{"compound": "Cu2MnSiPSe3", "space_group": "C2/c, monoclinic", "method": "ML-r2SCAN", "polaron mass for holes [mₑ]": 0.95}
{"compound": "HgCoSe2", "space_group": "I-42d, tetragonal", "method": "ML-r2SCAN", "band gap pressure coefficient [meV/GPa]": 33}
{"compound": "orthorhombic YCuS2(001)/cubic PdAs2(111) stack", "method": "ML-r2SCAN+rVV10", "minimum atom–atom distance between film and substrate [Å]": 2.33}
{"compound": "NpCr2Si2", "space_group": "I4/mmm, tetragonal", "method": "ML-r2SCAN", "interband contribution to ε2 at 1.5 eV": 20.6}
{"compound": "La2Au4Zn3Al", "space_group": "P-4m2, tetragonal", "method": "ML-r2SCAN", "Pugh ratio (K/G)": 6.33}
{"compound": "LaTiN2", "space_group": "P4/nmm, tetragonal", "method": "ML-r2SCAN", "R at λ = 650 nm [%]": 32.9}
{"compound": "MnAl2", "space_group": "P4/mmm", "method": "ML-r2SCAN", "ħω_p (intraband, unscreened) [eV]": 3.92}
{"compound": "Dy2ThGa4", "space_group": "Immm, orthorhombic", "method": "ML-r2SCAN", "remark": "4f moments left out", "magnetic moment [μB/atom]": 0.002}